Estimates, from a fitted model

# ML-estimated heat of formation [eV atom⁻¹]; ML-estimated bulk modulus B [GPa]; ML-estimated Debye temperature [K]; ML-estimated tensile modulus [GPa]
WNiSe3 -0.46 52 216 78
RbNaTe -1.16 17.3 165 23
Si3Sn2F16 -3.05 24.7 268 36
CeO -3.16 131 386 180
Sm2ZnNiO5 -2.75 154 397 170
PdW3 0.05 301 318 300
YSb3 -0.65 56 204 69
IrHf2 -0.78 153 185 120